Surrogate-model predictions (not first-principles results)

| Crystal | Symmetry | Case | Functional | Result |
|---|---|---|---|---|
| (0 1 0) AlCa2InO5 surface | Cmc2_1 | from the bulk band edges | ML-HSE06 | E_vac − E_VBM 7.69 eV |
| (1 0 1) Ba3Se5Ti surface | I4/mcm | - | ML-r²SCAN+rVV10 | specific surface energy 0.59 J m⁻² |